| Compound | Space group | Functional | Elastic shear modulus [GPa] |
|---|---|---|---|
| Ag2AuSn | Pmmn | ML-r2SCAN | 22.1 |
| monoclinic Rb₃Ga(HPO₄)(PO₄)(OH) | #12 | ML-r2SCAN | 19.4 |
| CaY2SnN | P4/mmm | ML-r2SCAN | 62 |
| MgYTl2 | P4/mmm | ML-r2SCAN+rVV10 | 31.2 |